formula & theory & remark & work of interfacial separation per unit area [J/m²] \\
\hline
Os(0001) on a LaOBr(001) substrate & ML-r2SCAN+rVV10 & this method failed a lab check & 0.48 \\
Sb(0001) on Li3PO4(010) (lithiophosphate structure) & ML-r2SCAN+rVV10 & this method failed a lab check & 0.24 \\